Read every value below as a machine-learned estimate of what the stated method would give, not as a calculation or measurement. Some random noise has been added.

If ML-estimated HSE06 is used for a vacancy of In next to Mo on In's site in zinc-blende InP (F-43m), the resulting binding energy of the complex (positive = bound) for neutral pair from neutral constituents is about 0.52 eV.
At the ML-estimated HSE06 level, the binding energy (positive if they attract) (between neutral defects) for Ru at a substitutional site adjacent to F at a substitutional site in Si is 2.3 eV.
The value we adopt for the ML-estimated r2SCAN+rVV10 relaxed separation work (lower of the values for leaving the impurity on the film or on the substrate) of Pt(111) in contact with Al2O3(11-20) (corundum type) across an interface containing an amount of Cl equivalent to 0.55 ML (remark: this method failed a lab check: a work of adhesion's change between two substrates) is 0.56 J/m².
The predicted pair binding energy for neutral defects (positive if bound) for Mg on Mo's site next to Sr on Mo's site in 2H-MoS2 (P63/mmc), using ML-estimated HSE06, is about 0.7 eV.
We report the ML-estimated r2SCAN+rVV10 interfacial work of separation for Al(111) on TaN(11-20) (ε-TaN type) with an amount of Cl equivalent to 0.61 ML trapped beneath the film (remark: this method has passed no lab check, and failed one on pairs that react) as 0.6 J/m².
